Estimates, from a fitted model

Columns: ML-estimated fundamental band gap [eV]; ML-estimated Young's modulus [GPa]; ML-estimated Debye temperature θ_D [K]; ML-estimated bulk modulus K [gigapascals]; ML-estimated temperature of fusion [kelvins]
Ge<sub>0.7</sub>Si<sub>0.3</sub>S<sub>2</sub> is 3.46, 40.1, 270, 25, 1100
Sr<sub>4</sub>AgAuO<sub>6</sub> is 2.39, 115, 320, 100, 1703
Ba<sub>0.2</sub>Sr<sub>0.8</sub>Te (Fm-3m) is 3.33, 52, 200, 36, 1955
In<sub>9.09</sub>Bi<sub>16.91</sub>O<sub>38</sub> is 2.79, 103, 280, 90, 1360
SrMnAl<sub>4</sub>Cd<sub>2</sub>S<sub>10</sub> is 3.06, 55, 280, 48, 1335
SmCu3Se0.3S2.7 is 1.65, 85, 280, 76, 1398
CsLa<sub>0.75</sub>Pr<sub>0.25</sub>GeS<sub>4</sub> is 3.33, 33.9, 200, 25, 1356
Ru(Bi<sub>3</sub>S<sub>5</sub>)<sub>4</sub> is 0.80, 46.6, 190, 36, 1036
NiAg2GeSe4 (I-4) is 0.97, 40.8, 180, 49, 917
KLiAs<sub>2</sub>S<sub>4</sub> (P1) is 2.13, 24.9, 210, 18, 688
LiCd<sub>2</sub>BBr<sub>2</sub>O<sub>3</sub> is 4.43, 35.0, 200, 33, 1029
InHg<sub>4</sub>Sb<sub>2.69</sub>Br<sub>3.31</sub> is 1.58, 27.6, 120, 24, 591
GaAsSe3 is 1.82, 36.7, 190, 26, 823
KNbS<sub>2</sub>O<sub>7</sub> is 3.73, 43.6, 300, 25, 926
Rb<sub>4</sub>Zr<sub>3</sub>S<sub>16</sub> is 2.41, 35.8, 230, 25, 1057
Rb<sub>0.16</sub>Cu<sub>1.84</sub>GeSe<sub>3</sub> is 1.08, 54, 230, 47, 953